These calculated values have been blurred a little, so none is exact

approximate HSE06 predicts that the Cd_Ga substitutional defect and the P-on-N substitution side by side in alpha-GaN (remark: Cd_Ga–P_N(+5) can rearrange into a lower defect; Cd_Ga–P_N(+5) may not be converged; Cd_Ga–P_N(+4) can rearrange into a lower defect; Cd_Ga–P_N(+4) may not be converged; Cd_Ga–P_N can rearrange into a lower defect) has a +5/+4 charge-state transition energy above the VBM of 0.49 eV.

approximate HSE06 predicts that the Al_Hf-Sr_Hf pair in Hf0.5Zr0.5O2 in hafnia's polar orthorhombic form, with Hf and Zr in alternate (001) planes (remark: the host may rearrange around Al_Hf–Sr_Hf(0); the host may rearrange around Al_Hf–Sr_Hf(-1)) has a thermodynamic 0/-1 level above the valence band of 0.49 eV.

approximate HSE06 predicts that a complex of a Nb atom occupying a Zr site and a H atom at an interstitial site in monoclinic ZrO2 has a position of the 0/-1 level above the VBM of 3.96 eV.

approximate HSE06 predicts that yttrium replacing a hafnium atom next to zirconium substituting for hafnium in ferroelectric orthorhombic HfO2 has a +1/0 level relative to the VBM of 0.01 eV.

approximate HSE06 predicts that the first-neighbour pair formed by B substituting for Si and a single B atom replacing Si in 3C-SiC has a ε(0/-1) referenced to the valence band edge of 0.87 eV.

approximate HSE06 predicts that the first-neighbour pair formed by Ge on the Al sublattice and Ga at a site normally held by Al in alpha-Al2O3 (remark: some electrons of Ga_Al–Ge_Al(-3) may be the host's own) has a transition level above valence band (-1/-3) of 7.59 eV.

approximate HSE06 gives the nearest-neighbour pair of a single Zr atom replacing Al and substitutional C on the N site in wurtzite AlN a ε(+3/+1) referenced to the valence band edge of 0.19 eV.